Neural-network predictions for materials that may not exist (not simulated directly)

Ga4Zn3PdLa2 [P-4m2] by ML-DFT-r2SCAN -> shear modulus 41.0 GPa
crystalline NbZrC2 on an Al2O3 substrate, interfacial oxygen 2 nm⁻² by ML-DFT-r2SCAN (remark: a learned potential made the glass) -> unrelaxed work of separation 2.76 J/m²